# ML estimates for real and hypothetical materials (not first-principles results)

We ran ML-r2SCAN on Ca₂MnIr₃Ge₄ (calcium manganese iridium germanide) [P4̄m2] and found that its estimated energy band gap is 0.0 eV.
We ran ML-r2SCAN on a dilute Y solute in Cu [Fm-3m] and found that its enthalpy of dissolution of the solute from its elemental form is 1.1 eV.
We ran ML-HSE06 + spin-orbit coupling on the In₀.₈₇₅Ga₀.₁₂₅As₀.₂₅P₀.₇₅/AlAs heterojunction, strained to In₀.₁₈₇₅Al₀.₈₁₂₅As (110) (remark: this method failed a lab check) and found that its valence band step from AlAs to In₀.₈₇₅Ga₀.₁₂₅As₀.₂₅P₀.₇₅ is 0.3 eV.
We ran ML-r2SCAN on the (111) facet of Cr-Fe-Co compound CrFe₄Co [P4/mmm] and found that its specific surface energy is 2.7 J/m2.
When Pd₃Te₂ (palladium telluride) [Ia3̄d] is calculated with ML-r2SCAN, the average linear thermal expansion coefficient at 300 K is 14 ppm/°C.
We ran ML-r2SCAN on LaZn3Ge2IrRu4 [I-4m2] and found that its estimated energy band gap is 0.0 eV.
When the ZnTe/Al₀.₆₂₅Ga₀.₃₇₅As₀.₁₂₅Sb₀.₈₇₅ heterojunction, strained to GaSb (001) is calculated with ML-HSE06 + spin-orbit coupling (remark: this method failed a lab check), the conduction band step from ZnTe to Al₀.₆₂₅Ga₀.₃₇₅As₀.₁₂₅Sb₀.₈₇₅ is -0.1 eV.
When bilayer Ti2PSe2 is calculated with ML-r2SCAN+rVV10 (remark: this method failed a lab check), the work of separation is 0.37 J/m2.
We ran ML-r2SCAN on a (001)-oriented CeClO surface [P4/nmm] and found that its ionisation energy is 4.5 eV.
We ran ML-r2SCAN+rVV10 on Ac₃As₄InSiSr₂ [C2/c] and found that its estimated energy band gap is 0.3 eV.
When Y₆ZnSe₅ (yttrium zinc selenide) [C2/m] is calculated with ML-r2SCAN, the bulk resistivity at room temperature is 34 μΩ·cm.
When BaNb₃O₈ (barium niobium oxide) [Amm2] is calculated with ML-r2SCAN, the plasma frequency ωp is 2.3 eV.
We ran ML-HSE06 + spin-orbit coupling on ZnSe/InAs0.5P0.5 on InAs0.5P0.5(001) (remark: this method failed a lab check) and found that its conduction band step from ZnSe to InAs₀.₅P₀.₅ is -0.5 eV.
When Cs₂SnTe₃ (cesium tin telluride) [C2/m] is calculated with ML-r2SCAN+rVV10, the effective mass of a hole (m*h) is 1.6 m_e.
When the (011̄5) facet of La₂MgIr₄Ge₃ (lanthanum magnesium iridium germanide) [R3̄m] is calculated with an ML model of the study of adsorption in HSE06+D4 (starting from r2SCAN+rVV10's structures), the HSE06+D4 adsorption energy of hydrogen is -1.0 eV.
When Dy on Ag's site in Ag2GaAlO4 [P-3m1] is calculated with ML-HSE06 (remark: further charges may be stable; 4f levels left out), the (+/0) CTL above the VBM is 2.3 eV.